Throughout this document, values are a machine-learned model's estimates of what the named functional would produce, not calculations or measurements. Some random noise has been added.

Entry for N on the Si sublattice at an interface site in the NiAl/Si(110) stack (remark: an idealized interface): surrogate r2SCAN best-site segregation energy (interface minus semiconductor interior) = -2.4 eV.
For reference, the surrogate r2SCAN segregation energy (final minus initial energy as the dopant leaves the semiconductor interior for the best interface site) for one Bi atom in place of a host Si atom at the junction of GdSi and Si(110) (remark: an idealized interface) is about -2.04 eV.
Turning to the Na_Si substitutional defect and an extra Na atom between lattice sites in adjacent positions in the Si (Fd-3m) lattice, the surrogate HSE06 neutral-pair binding energy (positive when the pair is more stable than its separate neutral parts) amounts to about 2.40 eV.
Within surrogate r2SCAN, the work of separation (relaxed separated slabs minus the joined interface, per unit area, with the impurity on its preferred side) for Nb(110) on Ta-ended CuAl2-type Ta2B(001) with an amount of Zr equivalent to 0.89 ML where the two meet (remark: not checked against measurements) comes to about 3.3 J/m².
Surrogate HSE06 puts the binding energy of the added interstitial for the Na interstitial held at a single Ga2V defect in silicon (remark: all defects neutral) at 2.4 eV.
The surrogate r2SCAN+rVV10 data give the relaxed work of separation for N-ended Ta2N(11-21) (ε-Fe2N structure) coated with Ta(110), with 3.9 atoms of Mn per square nanometre at the boundary (remark: this method has passed no lab check, and failed one on pairs that react) as 4.2 J/m².
Applied to the 1NN complex of F occupying one Si site with an interstitial Fe atom in SiGe, ordered as zinc blende (the real alloy is random), surrogate HSE06 gives the binding energy (separated minus paired, all defects neutral) as 2.2 eV.
For reference, the surrogate HSE06 binding energy for a single Se atom replacing Si adjacent to the N-on-Si substitution in SiGe, ordered as zinc blende (the real alloy is random) (remark: all defects neutral) is 1.3 eV.
Q: What is the surrogate r2SCAN work of adhesion (energy per area to part the interface into relaxed surfaces, leaving the impurity where the energy is lower) for Sb(0001) deposited over 4.0 atoms of N per square nanometre on MnP-type NiSi(011) (remark: not checked against measurements)? A: 0.9 J/m2.
The entry for Sb occupying one Ge site paired with Fe occupying one Ge site at nearest-neighbour distance in Ge (Fd-3m) records the surrogate HSE06 binding energy (cost of moving the two defects far apart, all species neutral) as 1.77 eV.
For Na substituting for Te and Be substituting for Te on neighbouring sites in monolayer MoTe2, the pair binding strength (energy by which the neutral pair lies below its separate neutral constituents) at the surrogate HSE06 level of theory is about 0.41 eV.
For Ga on a host lattice site located at the Si(111)/CrGe boundary (remark: an idealized interface), the energy of segregation (dopant at the optimal interface site minus dopant in the semiconductor) expected from surrogate r2SCAN is about -1.0 eV.
